crystal, method, remark, ΔE_form [eV per atom]
Zn0.56Ge0.32Sn0.12O1.44 glass, ML-r2SCAN+rVV10, a learned potential made the glass, -1.67